# Values estimated by a neural network for known or invented materials (not first-principles results)

| crystal | space group | method | static dielectric constant κ |
|---|---|---|---|
| Zn3As4S4O22 | P42nm | ML-DFT (r2SCAN) | 8.0 |
| Sr2Cu(VO4)2 | C2/m | ML-r²SCAN and HSE06 | 9.7 |
| Cu2SiSe3 | Cmc21 | ML-DFT (r2SCAN) | 11.3 |
| ScGaO3 | P63cm | ML-DFT (r2SCAN) | 14.9 |
| Zr2GeO6 | P42/mnm | ML-hybrid DFT (HSE06) | 29.0 |
| Na2Se2O7 | C2/c | ML-DFT (r2SCAN) | 5.81 |
| SnIn2Al2O6 | P21/c | ML-r²SCAN and r²SCAN+rVV10 | 14.1 |
| HgCsGeAs3S8 | P2/m | ML-r²SCAN and r²SCAN+rVV10 | 10.1 |
| Cd2MgO3 | Cc | ML-DFT (r2SCAN) | 8.8 |
| Sr2GeTe4 | Ama2 | ML-r²SCAN and r²SCAN+rVV10 | 12.4 |
| H17C11N10O11 | Pc | ML-hybrid DFT (HSE06) | 4.89 |
| Ag2YLaS2O2 | P-1 | ML-r²SCANh | 20.6 |
| CaGeSe2 | Pmn21 | ML-r²SCAN and r²SCAN+rVV10 | 41.0 |
| CsGdS2 | R-3m | ML-DFT (r2SCAN) | 12.5 |
| YLa3O6 | Cm | ML-r²SCANh | 17.7 |
| YSi8O | R-3m | ML-r²SCAN+U and PBEsol+U | 13.2 |